Surrogate-model predictions for possibly hypothetical materials (not calculations)

interface of GaAs1−xPx (x = 0.9375) with GaAs, coherently strained to (001)-oriented In0.0625Al0.9375P; ML-HSE06 + SOC (remark: this method failed a lab check); CBO (GaAs − GaAs0.0625P0.9375): -0.03 eV
interface of HgxCd1−xTe (x = 0.6875) with HgxMg1−xTe (x = 0.0625), coherently strained to (001)-oriented Hg0.625Mg0.375Te; ML-HSE06 + SOC (remark: this method failed a lab check); CBO (Hg0.0625Mg0.9375Te − Hg0.6875Cd0.3125Te): 1.59 eV
interface of InxAl1−xN (x = 0.0625) with AlxGa1−xN (x = 0.75), coherently strained to (0001)-oriented Al0.75Ga0.25N; ML-HSE06 + SOC (remark: this method failed a lab check); CBO (Al0.75Ga0.25N − In0.0625Al0.9375N): 0.00 eV
interface of InxAl1−xP (x = 0.625) with Si1−xGex (x = 0.59375), coherently strained to (001)-oriented GaAs; ML-HSE06 + SOC (remark: this method failed a lab check); CBO (Si0.40625Ge0.59375 − In0.625Al0.375P): -0.38 eV
interface of ZnxMg1−xSe (x = 0.6875) with Si0.125Ge0.84375Sn0.03125, coherently strained to (001)-oriented InAs0.5625P0.4375; ML-HSE06 + SOC (remark: this method failed a lab check); CBO (Si0.125Ge0.84375Sn0.03125 − Zn0.6875Mg0.3125Se): -0.49 eV
interface of GaAs1−xPx (x = 0.6875) with Al0.5Ga0.5As0.5P0.5, coherently strained to (001)-oriented Al0.5Ga0.5P; ML-HSE06 + SOC (remark: this method failed a lab check); CBO (Al0.5Ga0.5As0.5P0.5 − GaAs0.3125P0.6875): -0.28 eV
interface of Hg0.6875Zn0.3125Se0.125Te0.875 with CdSe1−xTex (x = 0.4375), coherently strained to (001)-oriented CdSe0.25Te0.75; ML-HSE06 + SOC (remark: this method failed a lab check); CBO (CdSe0.5625Te0.4375 − Hg0.6875Zn0.3125Se0.125Te0.875): 0.43 eV
interface of InxAl1−xN (x = 0.25) with InxAl1−xN (x = 0.1875), coherently strained to (0001)-oriented GaN; ML-HSE06 + SOC (remark: this method failed a lab check); CBO (In0.1875Al0.8125N − In0.25Al0.75N): 0.26 eV
interface of GaAs1−xPx (x = 0.75) with AlAs1−xPx (x = 0.25), coherently strained to (001)-oriented In0.1875Ga0.8125P; ML-HSE06 + SOC (remark: this method failed a lab check); CBO (AlAs0.75P0.25 − GaAs0.25P0.75): -0.45 eV
interface of AlxGa1−xN (x = 0.9375) with In0.3125Al0.25Ga0.4375N, coherently strained to (0001)-oriented AlN; ML-HSE06 + SOC (remark: this method failed a lab check); CBO (In0.3125Al0.25Ga0.4375N − Al0.9375Ga0.0625N): -1.58 eV
interface of Si0.1875Ge0.6875Sn0.125 with Si1−xGex (x = 0.21875), coherently strained to (001)-oriented Si0.3125Ge0.6875; ML-HSE06 + SOC (remark: this method failed a lab check); CBO (Si0.78125Ge0.21875 − Si0.1875Ge0.6875Sn0.125): -0.48 eV
GaN/In0.25Al0.125Ga0.625N on ZnO(0001); ML-HSE06 + SOC (remark: this method failed a lab check); CBO (In0.25Al0.125Ga0.625N − GaN): -0.44 eV
interface of InxGa1−xAs (x = 0.125) with AlAs1−xPx (x = 0.25), coherently strained to (110)-oriented GaAs; ML-HSE06 + SOC (remark: this method failed a lab check); CBO (AlAs0.75P0.25 − In0.125Ga0.875As): 0.13 eV
interface of In0.9375Ga0.0625As0.9375Sb0.0625 with InxAl1−xAs (x = 0.8125), coherently strained to (001)-oriented InP; ML-HSE06 + SOC (remark: this method failed a lab check); CBO (In0.8125Al0.1875As − In0.9375Ga0.0625As0.9375Sb0.0625): 0.27 eV
In0.125Ga0.875P/Si0.875Ge0.125 on In0.082Ga0.918As(001); ML-HSE06 + SOC (remark: this method failed a lab check); CBO (Si0.875Ge0.125 − In0.125Ga0.875P): -0.63 eV
In0.3125Ga0.6875As/Al0.625Ga0.375As0.8125Sb0.1875 on InP(001); ML-HSE06 + SOC (remark: this method failed a lab check); CBO (Al0.625Ga0.375As0.8125Sb0.1875 − In0.3125Ga0.6875As): 0.79 eV